# Properties predicted by machine learning for real and hypothetical materials

When LaMo3N2 in Imm2 is calculated with ML-r2SCAN meta-GGA, the FM stabilisation energy against the most favourable competing order is -1 meV per magnetic atom.
When the point defect V(Rh)^{0} in Ga3RhB3 in Pmc21 (Rh-rich) is calculated with ML-r2SCAN meta-GGA, the change in net magnetisation is 0.00 μ_B.